Estimated by a model fitted to DFT

an orthorhombic ZrSi2(001)/tetragonal CaWO4(001) junction was studied in surrogate r²SCAN+rVV10 (remark: this method failed a lab check: work of separation), where its work of separation equals 0.84 J/m².
P4/nmm SmSF(001) on I41/a CaZnF4(001) was studied in surrogate r²SCAN+rVV10, where its work of separation equals 1.15 J/m².
a hexagonal Co(10-10)/cubic NaBr(110) junction was studied in surrogate r²SCAN+rVV10 (remark: this method failed a lab check: work of separation), where its work of separation equals 0.79 J/m².
Within surrogate r²SCAN+rVV10, a tetragonal WB(001)/cubic Pd(111) junction is found to have a work of separation of 4.4 J/m².